crystal; space group; system; functional; remark; result
P63/mmc InGaO3(0001) contacted by Fd-3m HfMo2(110); -; -; ML-r2SCAN+rVV10 with HSE06 band edges; this method failed a lab check; n-SBH -0.29 eV
BaMg3V2O8(OH)2; R-3m; -; ML-DFT-HSE06; -; predicted band gap 5.23 eV
BaTe2O7; P212121; -; ML-DFT-r2SCAN; -; effective mass (holes) 8.2 m0
Ca12InGa7P16; P21; (20-1) facet; ML-DFT-r2SCAN; -; E_vac − E_VBM 3.99 eV
Sr2V3Ga5; Ibam; -; ML-DFT-r2SCAN; -; predicted band gap 0.00 eV
NpSnCl6; R-3; -; ML-DFT-HSE06; -; predicted band gap 2.18 eV
In4FeCuNi2Pd2; Cm; -; ML-DFT-r2SCAN; -; formation energy per atom -0.19 eV atom⁻¹
In0.6875Ga0.3125As0.8125P0.1875/Zn0.25Cd0.3125Mg0.4375S0.75Se0.25 on a (001) AlAs0.375Sb0.625 substrate; -; -; ML-HSE06 with spin–orbit coupling; this method failed a lab check; conduction band offset ΔEc (positive if lower in In0.6875Ga0.3125As0.8125P0.1875) 0.70 eV